Estimates from a network trained on simulations for known or invented materials

trigonal Si$_{3}$N$_{4}$(10$\bar{1}$0) with a Ti(10$\bar{1}$1) overlayer by ML-r2SCAN+rVV10 (remark: this method failed a lab check) => ideal work of separation (W$_{sep}$) 4.39 J/m2